Machine-learning estimates for materials that may not exist (not calculations)

Calculations on amorphous aluminum strontium oxynitride (Sr/(Al+Sr) = 0.12, N/(N+O) = 0.4) with ML-DFT (r2SCAN) (remark: a learned potential made the glass) yield a formation energy of -2.3 eV/atom.
With ML-DFT (r2SCAN), we obtain for amorphous Al66Y22Sr12 oxynitride with 30% N (remark: a learned potential made the glass) a formation energy of -2.6 eV/atom.
With ML-DFT (r2SCAN), we obtain for a-Si0.85Sr0.1Mg0.05O1.85 (remark: a learned potential made the glass) a formation energy of -3.0 eV/atom.
With ML-r²SCAN+D3, we obtain for amorphous Ge54As14Te28Sb4 (remark: a learned potential made the glass) a formation energy of 0.1 eV/atom.